These calculated values have been blurred a little, so none is exact

Within approximate HSE06, Ca on Ga's site next to N on O's site in β-Ga2O3 is found to have a binding energy for all-neutral constituents of 1.02 eV. The nearest-neighbour configuration of the Hf vacancy and a single Sn atom replacing Hf in monoclinic HfO2 was studied in approximate HSE06 (remark: the host may rearrange around Sn_Hf–v_Hf(0); Sn_Hf–v_Hf can rearrange into a lower defect; the host may rearrange around v_Hf(0)), where its binding energy (positive if they attract) (Sn_Hf(0) + v_Hf(0) → Sn_Hf–v_Hf(0)) equals -0.65 eV.